# Properties predicted by machine learning for known or invented materials

1. I4/mmm WSi2(001) on Pm-3m Ca3PN(100), fit 2: ML-r²SCAN+rVV10 with HSE06 band edges (remark: this method failed a lab check) n-type barrier height 1.25 eV
2. body-centered cubic Li (110) contact on orthorhombic CaSO4 (100): ML-r²SCAN+rVV10 with HSE06 band edges (remark: this method failed a lab check) n-type barrier height 1.81 eV
3. monoclinic CuAl (001) contact on cubic RbF (100), fit 2: ML-r²SCAN+rVV10 with HSE06 band edges (remark: this method failed a lab check) n-type barrier height 1.67 eV
4. cubic Mo3Ga (110) contact on cubic GeTe (111): ML-r²SCAN+rVV10 with HSE06 band edges (remark: this method failed a lab check) n-type barrier height 0.21 eV
5. tetragonal Mn2Au (001) contact on orthorhombic Te2SO7 (010): ML-r²SCAN+rVV10 with HSE06 band edges (remark: this method failed a lab check) n-type barrier height 1.65 eV
6. monoclinic Pt3Si (10-1) contact on cubic NaCl (100): ML-r²SCAN+rVV10 with HSE06 band edges (remark: this method failed a lab check) n-type barrier height 3.27 eV
7. Pm-3m YbIn(100) on C2/c GdNbO4(010): ML-r²SCAN+rVV10 with HSE06 band edges (remark: this method failed a lab check; 4f levels left out) n-type barrier height 0.57 eV
8. hexagonal close-packed Lu (10-11) contact on tetragonal SnO2 (110): ML-r²SCAN+rVV10 with HSE06 band edges (remark: this method failed a lab check) n-type barrier height -0.69 eV